Q: What does ML-r2SCAN give for amorphous SiO2/HfO2 with an oxide layer of 50% Ga and 50% Y, at 10.9×10¹⁴ cations/cm² (remark: a learned potential made the glass; this method failed a lab check; the HfO2 is largely crystalline)?
A: The V_t shift is -0.173 V.

Q: What does ML-r2SCAN+rVV10 give for Rb3 S7 Sb3 Te5 Th2 [P-1, no. 2]?
A: The estimated bandgap energy is 1.12 eV.

Task: estimate the ML-r2SCAN result for an amorphous SiO2–HfO2 dielectric stack incorporating a layer of La–Tl–O with cation fractions of 50% La and 50% Tl (remark: a learned potential made the glass; this method failed a lab check; the HfO2 is largely crystalline).
Answer: V_t shift -0.916 V

Q: What does ML-r2SCAN give for the Sr-Ru-Al-Ga compound SrRuAl2Ga4 [R-3m, no. 166]?
A: The plasma frequency ω_p is 4.13 eV.

Q: What does ML-HSE06+SOC give for the AlxGa1−xAs (x = 0.1875)/InxGa1−xP (x = 0.5) heterojunction, (110) orientation, at the in-plane lattice constant of Ge (remark: this method failed a lab check)?
A: The valence band offset ΔE_v (positive if lower in In0.5Ga0.5P) is 0.37 eV.

Q: What does ML-r2SCAN give for the interface between HfCr and SiO2 (remark: a learned potential made the glass; this method failed a lab check)?
A: The Φ_m,eff is 3.66 eV.

Task: estimate the ML-r2SCAN with HSE06 band edges result for Ta3Sn on AlGaN2(10-10) (remark: this method failed a lab check).
Answer: Schottky barrier to the conduction band 1.70 eV

Q: What does ML-r2SCAN+rVV10 with HSE06 band edges give for cubic Ca3BiN(100) with a full-Heusler Co2FeAl(110) overlayer (remark: this method failed a lab check)?
A: The Schottky barrier to the conduction band is 0.87 eV.

Task: estimate the ML-r2SCAN result for the N2 O3 Pd3(001) surface [C2, no. 5].
Answer: surface energy 0.69 J m⁻²

Task: estimate the ML-r2SCAN result for Nd2MnGaO6 (neodymium manganese gallium oxide) [P21/c, no. 14].
Answer: electron effective mass m* 1.98 m0

Q: What does ML-r2SCAN+rVV10 give for As2 Se1 Sn4 [P63/mmc, no. 194]?
A: The E_form is -0.12 eV/atom.

Task: estimate the ML-r2SCAN+U+rVV10 and HSE06 result for ordered Rb0.25Na0.75CoF3 [P2/c, no. 13].
Answer: high-frequency relative permittivity 2.14

Q: What does ML-r2SCAN give for Ge1 K2 O15 Si6 [Cc, no. 9]?
A: The hole effective mass m_h* is 9.0 m0.

Q: What does ML-r2SCAN give for the In-Y-Au compound In2YAu3 [P3m1, no. 156]?
A: The compression modulus is 91 GPa.

Q: What does ML-r2SCAN+rVV10 give for a neutral Lu-site vacancy in LiLuTe2 (lithium lutetium telluride) [P-3m1, no. 164] (Lu-rich)?
A: The formation energy is 6.05 eV.

Task: estimate the ML-r2SCAN result for BaGaF5 (barium gallium fluoride) [P21, no. 4].
Answer: electron effective mass m* 0.58 m0

Task: estimate the ML-r2SCAN+rVV10 result for amorphous Nb76In24 (remark: a learned potential made the glass).
Answer: density ρ 8.11 g/cc

Q: What does ML-HSE06 give for P on S's site in AgAlS2 [I-42d] (remark: further charges may be stable)?
A: The E(-/0) - E_VBM is 1.44 eV.

Task: estimate the ML-r2SCAN result for the (31-1) surface of Zr5C2 [C2/c].
Answer: surface energy 2.03 J m⁻²

Task: estimate the ML-r2SCAN result for a neutral O-site vacancy in F13 Nd3 O48 Ta8 Ti8 [I-4, no. 82] (O-rich).
Answer: formation energy 0.06 eV

Task: estimate the ML-r2SCAN with HSE06 band edges result for TaIr3 on 3C-SiC(110) (remark: this method failed a lab check).
Answer: Schottky barrier to the conduction band 0.76 eV

Task: estimate the ML-r2SCAN result for B4 Pt1 Ta2 Ti3 [P63/mcm, no. 193].
Answer: intrinsic resistivity at 300 K 39.3 μΩ cm

Task: estimate the ML-r2SCAN with HSE06 band edges result for MnB on Ge(001) (remark: this method failed a lab check).
Answer: Schottky barrier to the conduction band 0.55 eV

Q: What does ML-HSE06 give for ordered Hf6Cd0.5Hg0.5S8 [P-1, no. 2]?
A: The estimated bandgap energy is 0.00 eV.